Values estimated by a neural network (not simulated directly):

With ML-r2SCAN, we obtain for Ba4Ce2In2O11 (#198) a valence-band hole effective mass of 2.7 mₑ.

Calculations on Tm3AlO6 (P21/c) with ML-r2SCAN yield a static k value of 18.

Calculations on Rb5CaCe4USe12 (#2) with ML-HSE06 yield a predicted electronic band gap of 2.1 eV.

Calculations on Sc2MgIrO6 (#136) with ML-PBEsol+U yield a static k value of 19.

Calculations on Ag3SiP7 (#11) with ML-HSEsol yield a predicted electronic band gap of 1.0 eV.

With ML-r²SCAN+rVV10 with HSE06 band edges, we obtain for Re(0001)/SrF2(111) a Φ_Bn of 3.4 eV.

Calculations on a fluorine vacancy defect in strontium hexafluorogermanate (SrGeF6) (#9) with ML-r²SCAN with HSE06 band edges (remark: further charges may be stable) yield a (+/0) thermodynamic transition level above the valence band edge of 5.6 eV.

With ML-r²SCAN+rVV10 with HSE06 band edges, we obtain for the Mg2Si(111)/MgSiAs2(100) heterojunction a VBO (film − the substrate) of 0.5 eV.